Estimated by a model fitted to DFT

Carbon in place of one aluminum atom next to a silicon atom occupying an oxygen site in α-Al2O3 was studied in ML-estimated HSE06, where its complex binding energy, C_Al(+1) + Si_O(+4) → C_Al–Si_O(+5) equals 3 eV. Substitutional Pt on the Si sublattice paired with an extra, interstitial Co atom in silicon was studied in ML-predicted HSE06, where its binding energy (positive if they attract) (between neutral defects) equals 1.24 eV. Within ML-predicted HSE06, a nearest-neighbor pair of a vacant Hf site and K in place of one Zr atom in HfZrO4 [Pc] (an ordered alloy) is found to have a binding energy evaluated at the host's own trapped hole's level of 1.49 eV. Ag at an Y site next to W at an Y site in cubic Y2O3 [Ia-3] was studied in ML-predicted HSE06, where its energy gain upon Ag_Y(-2) + W_Y(0) → Ag_Y–W_Y(-2) equals 0.34 eV. The Al_Hf-P_Hf pair in m-HfO2 was studied in ML-HSE06, where its binding energy (positive if they attract) (between neutral defects) equals 4.16 eV. Within ML-predicted HSE06, Be on Zr's site next to Na on Zr's site in monoclinic ZrO2 is found to have a fixed-charge binding energy for Be_Zr(-2) + Na_Zr(-1) → Be_Zr–Na_Zr(-3) of 0.99 eV. A Cl_O substitution paired with a F_i interstitial in rutile GeO2 [P42/mnm] was studied in surrogate HSE06, where its energy gain upon Cl_O(+1) + F_i(0) → Cl_O–F_i(+1) equals 0.33 eV. Within estimated HSE06, one C atom in place of a host Ga atom as a nearest neighbour of the Li interstitial in wurtzite GaN is found to have a charge-conserving binding energy for C_Ga(+1) + Li_i(+1) → C_Ga–Li_i(+2) of 0.32 eV.